{"compound": "Se13H12AgN3Zr2", "space_group": "P-1", "method": "ML-r²SCAN+rVV10 shifted to the HSE06 gap", "Abbe number": 7.0}
{"compound": "triclinic C8H16Ba2O14", "space_group": "#2", "method": "ML-r²SCAN+rVV10 shifted to the HSE06 gap", "Abbe number": 63}
{"compound": "orthorhombic Cs2EuWO4(PO4)", "space_group": "#73", "method": "ML-r²SCAN shifted to the HSE06 gap", "Abbe number": 30.3}
{"compound": "triclinic Si15H12I2N2", "space_group": "#2", "method": "ML-r²SCAN+rVV10 shifted to the HSE06 gap", "Abbe number": 7.8}
{"compound": "trigonal BaNiMo2O8", "space_group": "#164", "method": "ML-r²SCAN shifted to the HSE06 gap", "Abbe number": 30.1}
{"compound": "monoclinic ZrTa4TiO14", "space_group": "#7", "method": "ML-r²SCAN shifted to the HSE06 gap", "Abbe number": 26.8}
{"compound": "NaZn3AlS5", "space_group": "P212121", "method": "ML-r²SCAN+rVV10 shifted to the HSE06 gap", "Abbe number": 22.0}
{"compound": "monoclinic Hg(AsH6)Br", "space_group": "#5", "method": "ML-r²SCAN shifted to the HSE06 gap", "Abbe number": 16.7}
{"compound": "orthorhombic KMg2P3O10", "space_group": "#60", "method": "ML-r²SCAN shifted to the HSE06 gap", "Abbe number": 88}
{"compound": "GdCrSeO6", "space_group": "P-31c", "method": "ML-r²SCAN+U shifted to the HSE06 gap", "Abbe number": 30.6}
{"compound": "monoclinic C5H8O5Be", "space_group": "#14", "method": "ML-r²SCAN+rVV10 shifted to the HSE06 gap", "Abbe number": 46.5}
{"compound": "SrTeS3", "space_group": "Pnma", "method": "ML-r²SCAN+rVV10 shifted to the HSE06 gap", "Abbe number": 7.9}
{"compound": "C5H13VO7", "space_group": "P21", "method": "ML-r²SCAN+rVV10 shifted to the HSE06 gap", "Abbe number": 42.1}
{"compound": "orthorhombic TlAlV2O8", "space_group": "#62", "method": "ML-r²SCAN shifted to the HSE06 gap", "Abbe number": 19.8}
{"compound": "cubic Cs2LiBiCl6", "space_group": "#225", "method": "ML-r²SCAN shifted to the HSE06 gap with spin–orbit coupling", "Abbe number": 16.1}
{"compound": "trigonal CuH6PtC6", "space_group": "#156", "method": "ML-r²SCAN+rVV10 shifted to the HSE06 gap", "Abbe number": 11.5}